Machine-learning estimates, not calculations

compound	symmetry	system	method	result
GaN (gallium nitride)	-	P–Ag defect pair (P_N–Ag_Ga)	estimated HSE06 hybrid DFT	pair binding energy for Ag_Ga^+1 + P_N^+1 ⇌ (Ag_Ga-P_N)^+2 (energy cost of separating the pair) 1.91 eV
monoclinic gallium oxide	-	Sn–Cu defect pair (Sn_Ga–Cu_Ga)	ML-predicted HSE06 hybrid DFT	pair binding energy for Cu_Ga^+1 + Sn_Ga^+1 ⇌ (Cu_Ga-Sn_Ga)^+2 (energy cost of separating the pair) -0.21 eV
ZnTe (zinc telluride)	-	Cu–N defect pair (Cu_i–N_Te)	estimated HSE06 hybrid DFT	pair binding energy for neutral defects (energy cost of separating the pair) 2.86 eV
α-quartz germanium dioxide	-	N–Be defect pair (N_O–Be_Ge)	estimated HSE06 hybrid DFT	pair binding energy for Be_Ge^-1 + N_O^0 ⇌ (Be_Ge-N_O)^-1 (energy cost of separating the pair) 1.26 eV
HfZrO4 (HZO)	Pc	Ti–Mg defect pair (Ti_Hf–Mg_Zr), long-range-ordered alloy	surrogate HSE06 hybrid DFT	pair binding energy for Mg_Zr^0 + Ti_Hf^0 ⇌ (Mg_Zr-Ti_Hf)^0 (energy cost of separating the pair) 0.4 eV
monoclinic HfO2	P21/c	Nb on Hf's site next to interstitial Ni	ML-HSE06 hybrid DFT	pair binding energy for neutral defects (energy cost of separating the pair) 0.41 eV
CuAu-I ordered InGaAs2	P-4m2	I on As's site next to interstitial Ga, an ordered alloy	ML-estimated HSE06 hybrid DFT	pair binding energy for E_F at midgap (energy cost of separating the pair) -0.66 eV
ZrSiO4	I41/amd	Ba on Zr's site next to La on Zr's site	surrogate HSE06 hybrid DFT	pair binding energy for Ba_Zr^0 + La_Zr^0 ⇌ (Ba_Zr-La_Zr)^0 (energy cost of separating the pair) 0.38 eV
monoclinic zirconia	P21/c	O–As defect pair (O_i–As_O)	ML-HSE06 hybrid DFT	pair binding energy for As_O^-1 + O_i^0 ⇌ (As_O-O_i)^-1 (energy cost of separating the pair) 1.74 eV
GaP (gallium phosphide)	-	H–Y defect pair (H_i–Y_Ga)	ML-HSE06 hybrid DFT	pair binding energy for Y_Ga^0 + H_i^-1 ⇌ (Y_Ga-H_i)^-1 (energy cost of separating the pair) 0.37 eV
AlN (aluminum nitride)	-	Fe–C defect pair (Fe_Al–C_N)	ML-estimated HSE06 hybrid DFT	pair binding energy for neutral defects (energy cost of separating the pair) 0.88 eV
quartz (silica)	P3221	Br–As defect pair (Br_O–As_Si)	surrogate HSE06 hybrid DFT	pair binding energy for neutral defects (energy cost of separating the pair) 4.35 eV
wurtzite ZnO	P63mc	Cu on Zn's site next to interstitial Co	ML-HSE06 hybrid DFT	pair binding energy for neutral defects (energy cost of separating the pair) 1.12 eV
bixbyite indium oxide	-	Sr–Si defect pair (Sr_In–Si_In)	estimated HSE06 hybrid DFT	pair binding energy for Si_In^+1 + Sr_In^+1 ⇌ (Si_In-Sr_In)^+2 (energy cost of separating the pair) 0.82 eV
sinoite (disilicon dinitride oxide)	-	Fe–Be defect pair (Fe_i–Be_i)	ML-predicted HSE06 hybrid DFT	pair binding energy for Be_i^0 + Fe_i^0 ⇌ (Be_i-Fe_i)^0 (energy cost of separating the pair) 1.12 eV
InGaZnO4 (IGZO)	P2/m	O–B defect pair (O_In–B_Ga), long-range-ordered alloy	ML-HSE06 hybrid DFT	pair binding energy for B_Ga^0 + O_In^0 ⇌ (B_Ga-O_In)^0 (energy cost of separating the pair) 0.42 eV
Si (silicon)	-	Na–Pd defect pair (Na_i–Pd_Si)	ML-HSE06 hybrid DFT	pair binding energy for Pd_Si^-1 + Na_i^+1 ⇌ (Pd_Si-Na_i)^0 (energy cost of separating the pair) 0.57 eV
antiferrodistortive strontium titanate	-	Be–Ga defect pair (Be_i–Ga_O)	estimated HSE06 hybrid DFT	pair binding energy for Ga_O^-1 + Be_i^+2 ⇌ (Ga_O-Be_i)^+1 (energy cost of separating the pair) 0.32 eV
hexagonal boron nitride	-	Lu–F defect pair (Lu_B–F_N)	surrogate HSE06 hybrid DFT	pair binding energy for F_N^+1 + Lu_B^0 ⇌ (F_N-Lu_B)^+1 (energy cost of separating the pair) 2.82 eV
zinc-blende GaAs	F-43m	La on Ga's site next to Te on As's site	ML-predicted HSE06 hybrid DFT	pair binding energy for La_Ga^0 + Te_As^+1 ⇌ (La_Ga-Te_As)^+1 (energy cost of separating the pair) 0.05 eV
α-Al2O3	R-3c	vacancy of O next to interstitial C	ML-predicted HSE06 hybrid DFT	pair binding energy for Va_O^+2 + C_i^+2 ⇌ (Va_O-C_i)^+4 (energy cost of separating the pair) 0.36 eV
4H-silicon carbide	-	S–In defect pair (S_Si–In_C)	ML-predicted HSE06 hybrid DFT	pair binding energy for neutral defects (energy cost of separating the pair) 2.67 eV
beta-silicon nitride	-	P–Hf defect pair (P_N–Hf_Si)	surrogate HSE06 hybrid DFT	pair binding energy for neutral defects (energy cost of separating the pair) -0.22 eV
cubic diamond (carbon)	-	C–Lu defect pair (C_i–Lu_C)	estimated HSE06 hybrid DFT	pair binding energy for neutral defects (energy cost of separating the pair) 3.99 eV